# Estimates from a network trained on simulations for materials that may not exist

With ML-r2SCAN+rVV10, we obtain for Ba2ZnSb2(010)/rhombohedral BaTiO3(11-20) a shortest interfacial contact distance of 2.62 Å.